Approximate values from a learned model for materials that may not exist:

Compound	Method	Remark	Density [g/cm3]
amorphous As17Y5S78	ML-r²SCAN+rVV10	a learned potential made the glass	2.6